# Learned estimates of DFT results for real and hypothetical materials (not first-principles results)

ML-r2SCAN gives rhombohedral Bi₂MgRuO₆ [R3, No. 146] a total (electronic + ionic) dielectric constant of 36.1.
ML-r2SCAN predicts that monoclinic Ca₂Sc₃Al₃Zn₅Rh₂ [C2/m, No. 12] has an estimated band gap Eg of 0.00 eV.
ML-DD-RSH-CAM predicts that Pt on Ga's site in GaAlF6 [R-3] (remark: further charges may be stable) has a (-1/0) acceptor level above the valence band of 9.34 eV.
ML-r2SCAN gives orthorhombic NaSrNdSi₃O₉ [P2₁2₁2₁, No. 19] (remark: 4f levels left out) an estimated band gap Eg of 5.54 eV.
ML-r2SCAN+rVV10 with HSE06 band edges gives a SrWO₄(112)/hexagonal MoS₂(0001) heterostructure, fit 2 a valence band step from MoS₂ to SrWO₄ of -2.62 eV.
ML-r2SCAN predicts that the (110) face of cubic Gd₃PbIr [Pm3̄m, No. 221] has a γ_surf of 0.98 J m⁻².
ML-r2SCAN+U predicts that orthorhombic VZnGa₂O₆ [Cmcm, No. 63] has an electron band mass of 6.0 mₑ.
ML-HSE06+SOC predicts that the In₀.₅₆₂₅Ga₀.₄₃₇₅As/In₀.₆₈₇₅Ga₀.₃₁₂₅As₀.₆₈₇₅P₀.₃₁₂₅ heterojunction on a (001) InAs substrate (remark: this method failed a lab check) has a valence band step from In₀.₆₈₇₅Ga₀.₃₁₂₅As₀.₆₈₇₅P₀.₃₁₂₅ to In₀.₅₆₂₅Ga₀.₄₃₇₅As of 0.09 eV.
ML-HSE06 on a learned potential's paths predicts that Ag migration by the vacancy mechanism in Ag2CdSnS4 [I-42m] (charge: 1, path: the easiest) has a migration energy of 0.66 eV.
ML-r2SCAN+rVV10 with HSE06 band edges gives a ZnSiAs₂(110)/rhombohedral LaAlO₃(112̄0) heterostructure a valence band step from LaAlO₃ to ZnSiAs₂ of 3.93 eV.
ML-r2SCAN predicts that an isolated Cu solute atom in alpha-elemental chromium has a heat of solution with respect to the pure elemental solute of 0.90 eV.
ML-r2SCAN predicts that ZrPt3 on In2AsP(110) has an energy per unit interface area of 0.83 J m⁻².
ML-r2SCAN gives cubic Cs₂NaIrF₆ [Fm3̄m, No. 225] a hole eff. mass of 18.3 mₑ.
ML-HSE06 gives monoclinic Ag₃ZnF₈ [Cm, No. 8] an ε∞ of 3.24.
ML-r2SCAN gives an isolated W solute atom in hexagonal Ru (elemental ruthenium) [P6₃/mmc, No. 194] a heat of solution with respect to the pure elemental solute of -0.19 eV.
ML-r2SCAN gives monoclinic Ba₃Ra₃Sn₂Ge₂O₁₄ [C2/c, No. 15] a total (electronic + ionic) dielectric constant of 17.9.
ML-r2SCAN gives cubic Dy₂RhAg [Fm3̄m, No. 225] an incompressibility of 97 GPa.
ML-HSE06 gives monoclinic Ta₄Mn₃Co₆Se₂₇ [Pm, No. 6] an estimated band gap Eg of 0.00 eV.
ML-HSE06+SOC predicts that Al0.375Ga0.625As0.25Sb0.75/In0.8125Ga0.1875As0.6875Sb0.3125 on GaSb(001) (remark: this method failed a lab check) has a conduction band step from Al₀.₃₇₅Ga₀.₆₂₅As₀.₂₅Sb₀.₇₅ to In₀.₈₁₂₅Ga₀.₁₈₇₅As₀.₆₈₇₅Sb₀.₃₁₂₅ of -0.86 eV.
ML-r2SCAN predicts that Sr5Ag4Y [P4/mmm] has an ωp of 3.60 eV.
ML-r2SCAN+U predicts that trigonal CaInVF₆ [P312, No. 149] has an estimated band gap Eg of 1.61 eV.
ML-HSE06 gives a carbon substitutional on oxygen in orthorhombic Ca₂Al₂Hf₂O₉ [Pbcn, No. 60] (remark: further charges may be stable) a (-1/0) acceptor level above the valence band of 3.48 eV.
ML-r2SCAN+rVV10 predicts that tetragonal FeAuTe₂ [I4̄2d, No. 122] has an estimated band gap Eg of 0.21 eV.
ML-r2SCAN gives tetragonal NaLaNb₄O₁₂ [I4/mmm, No. 139] a hole eff. mass of 2.97 mₑ.
ML-r2SCAN gives melt-quenched amorphous Zr₄₀Se₃₅In₂₅ (remark: a learned potential made the glass) a static k value of 22.1.
ML-r2SCAN predicts that B solute in Ta at 400 K has a free energy of solute segregation to grain boundaries of -2.63 eV.
ML-r2SCAN+rVV10 gives melt-quenched amorphous Ti₅₃S₂₈As₁₄Si₅ (remark: a learned potential made the glass) a ρ of 4.48 g/cm^3.
ML-r2SCAN+rVV10 gives a Co₂MnGa(110)/BaSnO₃(100) junction (remark: this method failed a lab check) a work of interfacial separation of 2.01 J m⁻².
ML-r2SCAN predicts that BaMg2Ir [C2] has a formation energy from the elements of -0.28 eV per atom.
ML-r2SCAN predicts that rhombohedral K₂Sr₈Te₉ [R3̄m, No. 166] (remark: without LO-TO splitting) has a maximum zone-center phonon frequency (no LO-TO splitting) of 155 cm^-1.
ML-HSE06 predicts that the (001) surface of Bi6IrO12 [P-1] (from the bulk band edges) has a VBM depth below vacuum of 5.56 eV.
ML-r2SCAN+rVV10 gives bilayer TaFe2Te3 (remark: this method failed a lab check) an interlayer separation energy of 0.340 J m⁻².